Ge31MoTe8Se24 [#8] / ML-r²SCAN+rVV10 / lower limit of lattice thermal conductivity 0.50 W/m-K
ZrIrLaIn [#216] / ML-r²SCAN (remark: probably metallic, and in good metals electrons carry most of the heat) / lower limit of lattice thermal conductivity 0.44 W/m-K
Pb3P4 [#43] / ML-r²SCAN / lower limit of lattice thermal conductivity 0.42 W/m-K
Hf21Ti10N36 [#65] / ML-r²SCAN (remark: probably metallic, and in good metals electrons carry most of the heat) / lower limit of lattice thermal conductivity 1.6 W/m-K